# A fitted model's guesses for possibly hypothetical materials (not simulated directly)

We ran ML-HSE06 with spin–orbit coupling on the GaAs$_{1-x}$Sb$_{x}$ (x = 0.875)/InAs$_{1-x}$P$_{x}$ (x = 0.5625) heterojunction on InP(001) (remark: this method failed a lab check) and found that its conduction band lineup (second layer measured from the first layer) is -0.7 eV.